Surrogate-model predictions

## monoclinic HfO2 [P21/c], Be on Hf's site next to Hf on O's site
ML-HSE06 results
remark: shallow levels aren't counted
(1−/0) thermodynamic transition level above the valence band edge: 4.46 eV